Machine-learning estimates, not calculations

Task: estimate the ML-predicted HSE06 result for the 1NN complex of C at a site normally held by O with substitutional Ge on the Hf site in HfZrO4 (Pc) (an ordered alloy) (remark: shallow levels aren't counted).
Answer: transition level above valence band (+4/+2) 2.81 eV

Task: estimate the ML-predicted HSE06 result for a complex of Sr occupying one Ti site and the Sn_Ti substitutional defect at nearest-neighbour separation in rutile TiO2.
Answer: binding energy associated with Sn_Ti(0) + Sr_Ti(0) → Sn_Ti–Sr_Ti(0) 0.03 eV

Task: estimate the surrogate HSE06 result for Li on Ga's site next to interstitial Be in β-Ga2O3.
Answer: binding energy (positive if they attract) (Li_Ga(-2) + Be_i(+2) → Li_Ga–Be_i(0)) 2.89 eV

Q: What does ML-estimated r2SCAN give for vacancy-assisted Re on Mg sites (with V_Mg) carrying total charge +3 in rock-salt MgO?
A: The hopping barrier for long-range diffusion is 3.64 eV.

Task: estimate the surrogate HSE06 result for the nearest-neighbour pair of a single Fe interstitial and an extra Cu atom between lattice sites in diamond cubic Si.
Answer: neutral binding energy 0.42 eV

Task: estimate the ML-predicted HSE06 result for a nearest-neighbor pair of S replacing a C atom and As replacing a Si atom in 4H-SiC (remark: shallow levels aren't counted).
Answer: energy of the +3/+2 transition below the conduction band bottom 1.85 eV

Q: What does ML-estimated HSE06 give for O on Si's site next to P on Si's site in α-quartz SiO2 (P3221) (remark: shallow levels aren't counted)?
A: The +2/+1 thermodynamic level below the CBM is 6.78 eV.

Task: estimate the ML-predicted HSE06 result for Ge on interstitial sites in the 0 charge state in bixbyite Sc2O3.
Answer: migration enthalpy 1.07 eV

Q: What does surrogate HSE06 give for the first-neighbour pair formed by a single S atom replacing O and substitutional In on the Y site in bixbyite Y2O3?
A: The binding energy (positive if they attract) (In_Y(0) + S_O(0) → In_Y–S_O(0)) is 0.77 eV.

Q: What does ML-predicted HSE06 give for Se at a site normally held by O in the first coordination shell of a vacancy on the Si sublattice in ZrSiO4 (I41/amd) (remark: shallow levels aren't counted)?
A: The ε(-1/-2) − E_V is 3.28 eV.

Task: estimate the ML-HSE06 result for the 1NN complex of F substituting for O with the Ca_Al substitutional defect in rhombohedral LaAlO3.
Answer: binding energy at E_F = mid-gap 0.53 eV

Q: What does estimated HSE06 give for substitutional Ga on the In sublattice next to an extra, interstitial H atom in zinc-blende InP?
A: The binding energy (positive if they attract) (Ga_In(0) + H_i(-1) → Ga_In–H_i(-1)) is 0.22 eV.